Machine-learning estimates, not calculations

HfO2 (Pca21), Co_i interstitial paired with a cobalt atom at an interstitial site by estimated HSE06 (remark: shallow levels aren't counted) → transition level above valence band (-2/-4) 5.94 eV